Surrogate-model predictions

ML-predicted r2SCAN+rVV10 predicts that P-3m1 MgAl2C2(0001) on R3m InSe(0001) has a work of separation per unit area of 0.39 J m⁻².
ML-predicted r2SCAN+rVV10 gives P63/mmc NiSb(10-10) on Pnnm PtGe2(101) a work of separation per unit area of 1.34 J m⁻².
ML-predicted r2SCAN+rVV10 predicts that the β′-TaRu(110)/tetragonal GeO2(100) interface (remark: this method failed a lab check: work of separation) has a work of separation per unit area of 3.36 J m⁻².
ML-predicted r2SCAN+rVV10 gives the anti-Ruddlesden–Popper Ca4Bi2O(001)/trigonal GaAsO4(01-12) interface a work of separation per unit area of 1.25 J m⁻².
ML-predicted r2SCAN+rVV10 gives the monoclinic TaS3(10-1)/bcc V(100) interface a work of separation per unit area of 3.47 J m⁻².
ML-predicted r2SCAN+rVV10 gives the monoclinic HgCdO2(11-1)/rhombohedral AlF3(11-20) interface a work of separation per unit area of 0.49 J m⁻².
ML-predicted r2SCAN+rVV10 gives the tetragonal CdGeAs2(100)/cubic CrN(100) interface a work of separation per unit area of 0.98 J m⁻².
ML-predicted r2SCAN+rVV10 gives the L12 ThRh3(111)/hexagonal WC(10-10) interface a work of separation per unit area of 4.2 J m⁻².
ML-predicted r2SCAN+rVV10 gives La(001) bonded to V-terminated V3Si(001) (A15 structure) (remark: this method has passed no lab check, and failed one on pairs that react) an interface separation energy of 2.72 J m⁻².
ML-predicted r2SCAN+rVV10 gives the hexagonal NbN(10-10)/tetragonal MoO2(101) interface a work of separation per unit area of 1.96 J m⁻².
ML-predicted r2SCAN+rVV10 predicts that Rh(001) bonded to Ta-terminated Ta2N(10−11) (ε-Fe2N structure) (remark: this method has passed no lab check, and failed one on pairs that react) has an interface separation energy of 6.02 J m⁻².
ML-predicted r2SCAN+rVV10 gives the pyrochlore Bi2Ir2O7(111)/tetragonal BaSe3(100) interface (remark: this method failed a lab check: work of separation) a work of separation per unit area of 1.07 J m⁻².
ML-predicted r2SCAN+rVV10 predicts that Imma BaAg2(011) on Cmcm SrSn(001) has a work of separation per unit area of 1.27 J m⁻².
ML-predicted r2SCAN+rVV10 gives the trigonal Sb2Te(0001)/tetragonal CoPt(100) interface a work of separation per unit area of 2.25 J m⁻².
ML-predicted r2SCAN+rVV10 predicts that CoAl(110) bonded to Ga2O3(0001) (corundum structure) (remark: this method failed a lab check: a work of adhesion's change between two substrates) has an interface separation energy of 1.34 J m⁻².
ML-predicted r2SCAN+rVV10 gives the hexagonal ZnS(10-10)/emplectite BiCuS2(001) interface a work of separation per unit area of 0.59 J m⁻².